Estimated by a model fitted to DFT

crystal & case & theory & remark & acceptor ionization energy (0/-1) [eV] \\
\hline
monoclinic HfO$_2$ & W$_\text{Hf}$–Ag$_\text{Hf}$ center & estimated HSE06 & shallow levels aren't counted & 1.57 \\